film of CoSi on CdZnTe2 (001); ML-r2SCAN; energy per unit interface area 1.83 J m-2
film of CaAu5 on AlGaAs2 (110); ML-r2SCAN; energy per unit interface area 0.30 J m-2
LaNi3 on N-terminated diamond(001); ML-r2SCAN; energy per unit interface area 2.05 J m-2
film of Sb on AlN (000-1); ML-r2SCAN; energy per unit interface area 1.94 J m-2
YNi on InAlP2(110); ML-r2SCAN; energy per unit interface area -1.47 J m-2
film of VIr3 on CdTe (001); ML-r2SCAN; energy per unit interface area 1.46 J m-2
film of Mo3Si on AlGaN2 (000-1); ML-r2SCAN; energy per unit interface area 1.69 J m-2
CoSi on ZnO(10-10); ML-r2SCAN; energy per unit interface area 1.64 J m-2